Estimated by a model fitted to DFT

formula; space group; case; functional; remark; result
α-quartz O2Si; P3_221; (P_Si–P_O) defect complex; estimated HSE06; -; binding energy (> 0 is attractive) for P_O⁻¹ + P_Si⁻¹ → (P_O-P_Si)⁻² 0.76 eV
HfZrO4; Pc; In on Zr's site next to Y on Zr's site, an ordered alloy; ML-predicted HSE06; -; binding energy (> 0 is attractive) for EF = Ev + Eg/2 -0.14 eV
bixbyite O3Y2; Ia-3; P diffusing interstitially, charge state -1; surrogate r²SCAN; -; migration barrier 1.39 eV
Si; -; (Cr_i–Co_i) defect complex; estimated HSE06; -; binding energy (> 0 is attractive) for Co_i⁰ + Cr_i⁰ → (Co_i-Cr_i)⁰ 0.58 eV
anatase O2Ti; -; (Co_i–Y_Ti) defect complex; ML-HSE06; shallow levels aren't counted; charge-state transition level (+2/+1) referenced to the VBM 1.52 eV
rhombohedral perovskite AlLaO3; -; (N_O–Cd_Al) defect complex; ML-estimated HSE06; -; binding energy (> 0 is attractive) for Cd_Al⁻¹ + N_O⁺¹ → (Cd_Al-N_O)⁰ 0.59 eV
ferroelectric orthorhombic HfO2; -; (O_i–K_i) defect complex; ML-estimated HSE06; shallow levels aren't counted; charge-state transition level (+1/−1) referenced to the VBM 2.07 eV
hexagonal BN; -; (F_N–C_B) defect complex; surrogate HSE06; -; binding energy (> 0 is attractive) for C_B⁺¹ + F_N⁺¹ → (C_B-F_N)⁺² -0.61 eV
antiferrodistortive O3SrTi; -; (Y_Ti–Mn_Sr) defect complex; ML-HSE06; -; binding energy (> 0 is attractive) for Mn_Sr⁺¹ + Y_Ti⁻¹ → (Mn_Sr-Y_Ti)⁰ 0.22 eV
GaN; -; (V_N–P_Ga) defect complex; surrogate HSE06; shallow levels aren't counted; charge-state transition level (+3/+2) under the CBM 1.67 eV
GaInO4Zn; P2/m; (P_O–Ag_Ga) defect complex, ordered alloy; estimated HSE06; shallow levels aren't counted; charge-state transition level (+5/+4) referenced to the VBM 0.73 eV
Ge; -; Y diffusing interstitially, charge state +1; ML-r²SCAN; -; migration barrier 1.38 eV
rutile GeO2; -; (Cl_i–Hf_Ge) defect complex; estimated HSE06; -; binding energy (> 0 is attractive) for Hf_Ge⁰ + Cl_i⁺¹ → (Hf_Ge-Cl_i)⁺¹ 0.39 eV
GaP; -; V_P-mediated N_P diffusion, charge state +1; ML-r²SCAN; -; migration barrier 2.71 eV
SeZn; -; Ge diffusing interstitially, charge state 0; ML-r²SCAN; -; migration barrier 0.66 eV
ZrSiO4; I41/amd; Fe on Si's site next to Y on Zr's site; ML-predicted HSE06; -; binding energy (> 0 is attractive) for Fe_Si⁺¹ + Y_Zr⁰ → (Fe_Si-Y_Zr)⁺¹ 0.43 eV